According to ML-r²SCAN, Ca4Pd3Cu (Pmm2) has an intraband plasma frequency of 3.84 eV.